Machine-learning estimates, not calculations

| formula | system | theory | result |
|---|---|---|---|
| 4H-SiC | complex of fluorine on the carbon site and tellurium replacing a carbon atom | ML-predicted HSE06 | fixed-charge binding energy for F_C(+1) + Te_C(+1) → F_C–Te_C(+2) 1.19 eV |
| SiGe, ordered as zinc blende (the real alloy is random) | As on the Si sublattice with a single K interstitial as its nearest neighbour | ML-estimated HSE06 | binding energy of the complex formed via As_Si(+1) + K_i(+1) → As_Si–K_i(+2) -0.3 eV |
| monoclinic HfO2 | complex of a single K interstitial and substitutional In on the Hf site at nearest-neighbour separation | estimated HSE06 | fixed-charge binding energy for In_Hf(-1) + K_i(-1) → In_Hf–K_i(-2) 0.5 eV |
| Si-I | substitutional Au atom paired with a substitutional vanadium atom | surrogate HSE06 hybrid DFT | association energy ((Au_Si–vanadium_Si)^× formed from Au_Si^× + vanadium_Si^×, positive = bound) 1.39 eV |